Properties predicted by machine learning for real and hypothetical materials (not first-principles results)

Calculations on YAu in P-3m1 with ML-r²SCAN yield an elastic constant (C44) of 29.5 GPa. With ML-r²SCAN, we obtain for Ca6Si5Ni in Cmmm a states at Fermi level with spin-orbit coupling of 0.378 per eV per atom.